Estimates for ideal, clean interfaces

Pbcn Mo2C(111) on Fm-3m Pd(110) | ML-estimated r²SCAN+rVV10 | work of separation 4.75 J/m2
Zn(0001) on a bismite-type Bi2O3(−101) substrate | ML-estimated r²SCAN+rVV10 (remark: this method failed a lab check: a work of adhesion's change between two substrates) | work of separation 0.66 J/m2
C2/m CoGe(001) on F-43m BN(100) | ML-estimated r²SCAN+rVV10 (remark: this method failed a lab check: work of separation) | work of separation 3.02 J/m2
Fm-3m TiC(100) on Pnnm OsP2(101) | ML-estimated r²SCAN+rVV10 (remark: this method failed a lab check: work of separation) | work of separation 2.89 J/m2
P21/m HfTe3(001) on Fm-3m NdSe(100) | ML-estimated r²SCAN+rVV10 | work of separation 1.1 J/m2
film of NaCl-type ThP(100) on marcasite-type NiSb2(101) | ML-estimated r²SCAN+rVV10 | work of separation 1.4 J/m2
film of cubic TaC(100) on bct In(101) | ML-estimated r²SCAN+rVV10 | work of separation 1.19 J/m2
film of orthorhombic Pt3Ge2(100) on rhombohedral Bi3Se4(0001) | ML-estimated r²SCAN+rVV10 | work of separation 1.5 J/m2
film of CsCl-type ErMg(111) on monoclinic SrAl4O7(100) | ML-estimated r²SCAN+rVV10 (remark: this method failed a lab check: work of separation) | work of separation 1.77 J/m2
P4/mmm NbIr(101) on Cmce P(010) | ML-estimated r²SCAN+rVV10 (remark: this method failed a lab check: work of separation) | work of separation 2.55 J/m2
film of hexagonal MoP(0001) on orthorhombic TiGe2(010) | ML-estimated r²SCAN+rVV10 | work of separation 4.1 J/m2
P21/c MoO2(10-1) on P63/mmc LiNbO2(0001) | ML-estimated r²SCAN+rVV10 (remark: this method failed a lab check: work of separation) | work of separation 1.32 J/m2
film of CrSi2-type TaGe2(10-10) on PuBr3-type DyCl3(001) | ML-estimated r²SCAN+rVV10 (remark: this method failed a lab check: work of separation) | work of separation 0.82 J/m2
film of tetragonal WSi2(110) on hexagonal WC(10-11) | ML-estimated r²SCAN+rVV10 | work of separation 4.61 J/m2
film of hexagonal CuS(0001) on tetragonal Zr2Ni(101) | ML-estimated r²SCAN+rVV10 | work of separation 4.47 J/m2
film of cubic Fe(110) on α-Ti3AlC2(0001) | ML-estimated r²SCAN+rVV10 | work of separation 4.75 J/m2
film of cubic MgAu(110) on B2 ThTe(100) | ML-estimated r²SCAN+rVV10 | work of separation 2.48 J/m2
film of tetragonal CoPt(001) on cubic perovskite KTaO3(100) | ML-estimated r²SCAN+rVV10 (remark: this method failed a lab check: work of separation) | work of separation 0.35 J/m2
P4/mbm Nb3Si2(100) on P21/m TaSe3(10-2) | ML-estimated r²SCAN+rVV10 | work of separation 2.62 J/m2
Fm-3m Al(111) on Pnma Sr3GeO(010) | ML-estimated r²SCAN+rVV10 (remark: this method failed a lab check: work of separation) | work of separation 1.2 J/m2
film of monoclinic MoO2(10-1) on B1 LiF(100) | ML-estimated r²SCAN+rVV10 (remark: this method failed a lab check: work of separation) | work of separation 0.23 J/m2
C2/m TiO(001) on I4/m Nb5Te4(110) | ML-estimated r²SCAN+rVV10 | work of separation 1.32 J/m2
film of tetragonal CuAu(101) on monoclinic Te2O5(10-1) | ML-estimated r²SCAN+rVV10 (remark: this method failed a lab check: work of separation) | work of separation 1.2 J/m2
film of orthorhombic Pd2B(110) on face-centered cubic Rh(111) | ML-estimated r²SCAN+rVV10 | work of separation 3.46 J/m2